Neural-network predictions.

ML-HSE06 run on CsZrZn4Te4Se2 (P3m1) finished: estimated band gap = 0.4 eV